Estimates from a network trained on simulations for materials that may not exist:

## Zr4Ti8Co10Ru5 in I4/mmm, (301) surface
ML-RPBE results
RPBE ΔE_ads(*H): -0.9 eV

## FePt2Bi4 in No. 12, (2 0 -1) face
an ML model of the study of adsorption in HSE06+D4 (starting from r²SCAN's structures) results
energy of adsorption of sulfur from D4-corrected HSE06: -0.3 eV

## Nb2RuIrAu2 in No. 10, (1 1 1) face
an ML model of the study of adsorption in HSE06+D4 (starting from r²SCAN's structures) results
energy of adsorption of hydrogen from D4-corrected HSE06: -0.9 eV

## Ba3Tb8Ni8Sn in No. 127, (1 1 0) face
an ML model of the study of adsorption in HSE06+D4 (starting from r²SCAN's structures) results
E_ads of NH3 (HSE06+D4): -0.9 eV

## NbFeB in No. 62, (1 0 0) face
ML-RPBE results
RPBE ΔE_ads(*C): 1.1 eV

## AgInSe2 (silver indium diselenide) in No. 122, (1 1 0) face
an ML model of the study of adsorption in HSE06 (starting from r²SCAN+rVV10's structures) results
HSE06-calculated carbon adsorption energy ΔE_C: 4.8 eV

## CaLaY2 in R3m, (11-20) surface
an ML model of the study of adsorption in HSE06+D4 (starting from r²SCAN's structures) results
energy of adsorption of chlorine from D4-corrected HSE06: -3.3 eV

## Ni7Pd4Te in Immm, (001) surface
an ML model of the study of adsorption in HSE06+D4 (starting from r²SCAN's structures) results
energy of adsorption of hydrogen from D4-corrected HSE06: -0.3 eV

## LaCoZr2N4 in No. 63, (1 0 0) face
ML-r²SCAN results
Ead of S using r²SCAN: -2.3 eV

## MoInGe in No. 43, (0 1 0) face
an ML model of the study of adsorption in HSE06 (starting from r²SCAN+D4's structures) results
HSE06 adsorption energy of CO: -2.1 eV

## Ba2Pt4Al5 in No. 63, (1 1 0) face
ML-RPBE results
RPBE ΔE_ads(*C): 2.8 eV

## Ta40C9N27 in C2/m, (021) surface
ML-RPBE results
RPBE ΔE_ads(*S): -2.6 eV

## RuSiTe in No. 14, (0 1 1) face
ML-RPBE results
RPBE ΔE_ads(*H): -0.2 eV

## NiIr14 in No. 136, (2 2 1) face
ML-BEEF-vdW, on RPBE's structures results
energy of adsorption Ead of hydrogen at the BEEF-vdW level: -0.4 eV

## Si7InN2 in No. 123, (1 1 1) face
ML-RPBE results
RPBE ΔE_ads(*O): -1.2 eV

## CaY6Cu2Au6 in No. 6, (0 1 0) face
ML-RPBE results
RPBE ΔE_ads(*N): -1.0 eV